Estimates from a network trained on simulations for known or invented materials

With ML-r2SCAN and r2SCAN+rVV10, we obtain for SnBeNaBr5 in Ibam a static ε_r of 17.1.
With ML-r2SCAN, we obtain for Hf5Ge3 on ZnO(000-1) an interfacial energy per unit area (γ_int) of -3.12 J/m^2.
With ML-r2SCAN, we obtain for CuMgTe2O8 in P2/c (remark: without LO-TO splitting) a highest-frequency Γ mode without LO–TO splitting of 777 cm⁻¹.
With ML-r2SCAN, we obtain for YBa2O3F in Pmn2_1 a high-frequency dielectric constant of 3.50.
With ML-r2SCAN+rVV10, we obtain for BeHgCu2O5 in P2_1/c an effective mass of a hole (m*_h) of 3.3 m_e.
With ML-r2SCAN with HSE06 band edges, we obtain for a tantalum-for-molybdenum substitution in Mo4La3O16F in P-1 (remark: further charges may be stable) an ε(0/-) − E_v of 1.38 eV.
Calculations on a pair of Sr_Y and Y_Sr antisite defects in Y2SrO5 in P-1 (charge: 0) with ML-r2SCAN yield an E_f (close antisite pair) of 0.84 eV.
Calculations on crystalline Pb3Zn on a-Al2O3, with 2 interfacial O atoms per nm² with ML-r2SCAN (remark: a learned potential made the glass; this method failed a lab check) yield an eWF of 4.60 eV.
Calculations on the LaHBr2 bilayer with ML-r2SCAN+rVV10 (remark: this method failed a lab check) yield a work of separation W_sep of 0.212 J/m^2.
With ML-r2SCAN+rVV10 with HSE06 band edges, we obtain for RuAl2 (111) on BeS (100) a valence band offset of RuAl2 with respect to BeS of 2.77 eV.
Calculations on In2Mg2Y3NdI3Cl12 in P-31c with ML-r2SCAN+rVV10 yield an effective mass of a hole (m*_h) of 6.3 m_e.
With ML-r2SCAN+rVV10, we obtain for glassy Te64S28As8 (remark: a learned potential made the glass) a volumetric mass density of 4.92 g cm⁻³.